Predictions of a model fitted to DFT.

Q: What does ML-DFT-HSE06 give for SnSi23O48 (Cmmm, No. 65)?
A: The optical dielectric constant is 3.24.

Task: estimate the ML-DFT-r2SCAN result for Sr2Co2SbN (Immm, No. 71).
Answer: bulk modulus B 68 GPa